{"compound": "Pd4Cd3 intermetallic", "space_group": "No. 139", "method": "ML-r²SCAN, from the Fermi surface", "direction-averaged plasma frequency [eV]": 6.11}
{"compound": "Ba3Ge2As4", "space_group": "No. 15", "method": "ML-r2SCAN meta-GGA", "high-frequency dielectric constant ε_∞ (r2SCAN)": 9.6}
{"compound": "DyBeGe", "space_group": "P-6m2", "method": "ML-r2SCAN meta-GGA", "intrinsic resistivity at 300 K [μΩ·cm]": 19.3}
{"compound": "Na3ZnCr5Au5S12", "space_group": "No. 92", "method": "ML-r²SCAN+rVV10", "effective mass of electrons [m_e]": 2.16}
{"compound": "Ba7Li2Co7S7O8", "space_group": "No. 63", "method": "ML-HSE06 hybrid DFT", "estimated bandgap [eV]": 2.65}
{"compound": "ScGa2/InAlAs2(001)", "method": "ML-r2SCAN meta-GGA", "interfacial energy σ [J m⁻²]": 0.21}
{"compound": "K2Se(111)/LaTaO4(100) interface", "method": "ML-r²SCAN+rVV10", "remark": "this method failed a lab check", "W_sep [J m⁻²]": 0.71}
{"compound": "In0.4375Ga0.5625As0.9375Sb0.0625/InP heterojunction, (001) orientation, at the in-plane lattice constant of AlP", "method": "ML-HSE06+SOC", "remark": "this method failed a lab check", "CBO (InP relative to In0.4375Ga0.5625As0.9375Sb0.0625) [eV]": 0.07}
{"compound": "C16H10N4O5", "space_group": "No. 160", "method": "ML-HSE06 hybrid DFT", "estimated bandgap [eV]": 2.89}
{"compound": "Ni5HgTa8", "space_group": "Pmmm", "system": "(001) surface", "method": "ML-r2SCAN meta-GGA", "surface formation energy [J m⁻²]": 1.64}
{"compound": "MoB on Cd2SeTe(110)", "method": "ML-r2SCAN meta-GGA", "interfacial energy σ [J m⁻²]": 1.86}
{"compound": "KNb0.75Ta0.25O3/KTaO3 heterojunction, (001) orientation, at the in-plane lattice constant of NdGaO3", "method": "an ML model of a dielectric-dependent hybrid+SOC", "remark": "this method failed a lab check", "CBO (KTaO3 relative to KTa0.25Nb0.75O3) [eV]": 0.60}
{"compound": "HgIn2GeAs4", "space_group": "I-4", "system": "neutral In vacancy, In-rich", "method": "ML-r2SCAN meta-GGA", "defect formation energy [eV]": 2.65}
{"compound": "β-AlGaO3/β-Al0.25In0.25Ga1.5O3 heterojunction, (001) orientation, at the in-plane lattice constant of β-In0.25Ga1.75O3", "method": "an ML model of a dielectric-dependent hybrid+SOC", "remark": "this method failed a lab check", "CBO (β-Al0.25In0.25Ga1.5O3 relative to β-AlGaO3) [eV]": -0.81}
{"compound": "amorphous ZrO2 with a crystalline ZrRe overlayer", "method": "ML-r2SCAN meta-GGA", "remark": "a learned potential made the glass; this method failed a lab check", "effective work function [eV]": 3.61}
{"compound": "palladium arsenide Pd13As2", "space_group": "No. 2", "system": "(010) slab", "method": "ML-r2SCAN meta-GGA", "workfunction [eV]": 4.90}
{"compound": "Hf5Ga3 on SiGe(001)", "method": "ML-r2SCAN meta-GGA", "interfacial energy σ [J m⁻²]": 0.18}
{"compound": "Pm-3m LaZn(100) on Im-3m Cr(100)", "method": "ML-r²SCAN+rVV10", "remark": "this method failed a lab check", "W_sep [J m⁻²]": 2.74}
{"compound": "ZrS2I2(001) surface", "space_group": "No. 12", "method": "ML-r²SCAN+rVV10", "VBM depth below vacuum [eV]": 5.98}
{"compound": "K2O(110)/LiAlSi(100) interface", "method": "ML-r²SCAN+rVV10", "remark": "this method failed a lab check", "W_sep [J m⁻²]": 1.57}
{"compound": "TiAl2/GaP(110)", "method": "ML-r2SCAN meta-GGA", "interfacial energy σ [J m⁻²]": 0.81}
{"compound": "Na5Pd2Tl5 intermetallic", "space_group": "No. 12", "method": "ML-r2SCAN meta-GGA", "estimated bandgap [eV]": 0.00}
{"compound": "palladium indium boride Pd6In2B", "space_group": "No. 123", "system": "(001) slab", "method": "ML-RPBE", "ΔE_H (RPBE) [eV]": -0.13}
{"compound": "TiGa3/c-BN(001)", "method": "ML-r2SCAN meta-GGA", "interfacial energy σ [J m⁻²]": 3.49}